{"formula": "PtTe₂ monolayer contacted by TaC(100)", "xc": "ML-r2SCAN+rVV10 with HSE06 band edges", "remark": "this method failed a lab check", "φ_Bn [eV]": 0.5}
{"formula": "InSe monolayer contacted by PdBi₂", "xc": "ML-r2SCAN+rVV10 with HSE06 band edges", "remark": "this method failed a lab check", "φ_Bn [eV]": 0.1}